These calculated values have been blurred a little, so none is exact

At the approximate hybrid DFT (HSE06) level, the (P_{Si}–v_{N}) defect complex in β-N4Si3 (remark: P_Si–v_N can rearrange into a lower defect) shows a (0/3-) transition level above the valence band of 3.91 eV. According to approximate hybrid DFT (HSE06), Be migration by the vacancy mechanism in Al2O3 (space group R-3c) (corundum, on Al's site, paired with a vacancy of Al, charge -4) (remark: The guest and the vacancy have formal charges of one sign, so they may repel, and be kept together only by the definition) has a migration barrier within the (0 0 1) plane of 2.07 eV. At the approximate hybrid DFT (HSE06) level, the (v_{B}–v_{N}) defect complex in h-BN (remark: v_B can rearrange into a lower defect) shows a binding energy for (v_{B}-v_{N})^{-} from v_{B}^{-} + v_{N}^{0} (energy released on pairing) of 5.91 eV. According to approximate hybrid DFT (HSE06), O on N's site next to a vacancy of N in Si2N2O (space group Cmc21) (remark: some electrons of O_N(-3) may be the host's own; v_N can rearrange into a lower defect) has a binding energy for EF at the CBM (energy released on pairing) of -0.85 eV. According to approximate hybrid DFT (HSE06), the (Ge_{Al}–N_{i}) defect complex in wurtzite AlN (space group P63mc, hexagonal) has a binding energy for (Ge_{Al}-N_{i})^{2-} from Ge_{Al}^{-} + N_{i}^{-} (energy released on pairing) of 1.31 eV. According to approximate DFT (r2SCAN), Hf interstitial migration in Se2W (space group P63/mmc, hexagonal) (bulk 2H, q = +2, unpaired electrons: 2) (remark: r2SCAN's barrier changed by -0.15 eV from the smaller supercell to the larger, so it may not be converged in the cell's size) has a migration barrier within the (0 0 1) plane of 0.85 eV. According to approximate hybrid DFT (HSE06), the (Fe_{Ga}–Zr_{Ga}) defect complex in beta-Ga2O3 (space group C2/m, monoclinic) has a (+/0) donor level below the conduction band of 1.1 eV. According to approximate hybrid DFT (HSE06), the (Al_{Zr}–H_{i}) defect complex in m-O2Zr has a binding energy for (Al_{Zr}-H_{i})^{2-} from Al_{Zr}^{-} + H_{i}^{-} (energy released on pairing) of 0.07 eV. At the approximate hybrid DFT (HSE06) level, the (Si_{Ga}–v_{Ga}) defect complex in ZB AsGa (remark: v_Ga can rearrange into a lower defect) shows a binding energy for (Si_{Ga}-v_{Ga})^{2-} from Si_{Ga}^{+} + v_{Ga}^{3-} (energy released on pairing) of 1.24 eV. According to approximate hybrid DFT (HSE06), the (Al_{Ga}–N_{i}) defect complex in wurtzite GaN has a binding energy for (Al_{Ga}-N_{i})^{+} from Al_{Ga}^{0} + N_{i}^{+} (energy released on pairing) of 0.11 eV. At the approximate hybrid DFT (HSE06) level, Ga on Si's site next to P on Si's site in alpha-quartz SiO2 (space group P3221) shows a binding energy for (Ga_{Si}-P_{Si})^{0} from Ga_{Si}^{-} + P_{Si}^{+} (energy released on pairing) of 1.4 eV. According to approximate hybrid DFT (HSE06), the (Al_{Hf}–Ba_{Hf}) defect complex in monoclinic HfO2 (remark: the host may rearrange around Al_Hf–Ba_Hf(-1); the host may rearrange around Ba_Hf(0)) has a binding energy for (Al_{Hf}-Ba_{Hf})^{-} from Al_{Hf}^{-} + Ba_{Hf}^{0} (energy released on pairing) of 2.02 eV.